{"formula": "GeIn2S4", "sg": "R-3m", "case": "H in an interstitial position (H(i))", "xc": "an ML model of the study of a defect (r²SCAN+rVV10, against HSE06's band edges)", "remark": "further charges may be stable", "E_form (mid-gap Fermi level, growth conditions favoring the defect) [eV]": 0.96}